# A fitted model's guesses for known or invented materials (not calculations)

With ML-HSE06, we obtain for potassium francium niobium oxide (KFr2NbO4) (space group Pmn21, #31) an estimated band gap of 4.64 eV.
Calculations on CNGS (NbGa3Ca3Si2O14) (300 K) with ML-r2SCAN yield an isotopically pure lattice thermal conductivity of 1.22 W/(m K).